Estimates from a network trained on simulations for real and hypothetical materials:

ML-DD-RSH-CAM run on C₁₈H₂₆ in P1̄, #2, C interstitial (remark: further charges may be stable) finished: donor level (+1/0) above Ev = 2.70 eV
ML-r²SCAN+rVV10 with HSE06 band edges run on SrCa2P2 in P-3m1, P on Ca's site (remark: further charges may be stable) finished: donor level (+1/0) above Ev = 1.28 eV